ZnBe3Te4 in P-4m2 / ML-HSE06 / estimated band gap including spin-orbit coupling 2.27 eV
monoclinic Mo₈Ta₃Sc₉Ge₄Si₁₂ in Pm, monoclinic / ML-r2SCAN / estimated band gap including spin-orbit coupling 0.00 eV
tetragonal ordered Ge₂SbI₀.₇₅Br₀.₂₅ in I4₁/a, tetragonal / ML-r²SCAN+rVV10 / estimated band gap including spin-orbit coupling 0.67 eV
tetragonal Mg₅Sb₂OS in P4/mmm, tetragonal / ML-r²SCAN+rVV10 / estimated band gap including spin-orbit coupling 0.56 eV
tetragonal Pd₉Mg₂Ca in P4/mmm, tetragonal / ML-r2SCAN / estimated band gap including spin-orbit coupling 0.00 eV
K3MoO3F3 in R3 / ML-HSE06 / estimated band gap including spin-orbit coupling 5.52 eV
NaLiCdGeTe4 in I-4 / ML-HSE06+D3 / estimated band gap including spin-orbit coupling 1.47 eV
trigonal HfNaRbCl₆ in P3̄1c, trigonal / ML-HSE06 / estimated band gap including spin-orbit coupling 5.82 eV
monoclinic BaAgYS₃ in P2₁/m, monoclinic / ML-HSE06 / estimated band gap including spin-orbit coupling 1.93 eV
orthorhombic Mg₂Au₄Y₃Si₂ in Immm, orthorhombic / ML-r2SCAN / estimated band gap including spin-orbit coupling 0.00 eV
orthorhombic Ti₃Cr₂La₂Ba₃O₁₅ in Cmmm, orthorhombic / ML-r²SCAN+U+rVV10 / estimated band gap including spin-orbit coupling 1.73 eV
hexagonal Bi₃GaZr₁₀CsSb₃ in P6₃/mcm, hexagonal / ML-r2SCAN / estimated band gap including spin-orbit coupling 0.00 eV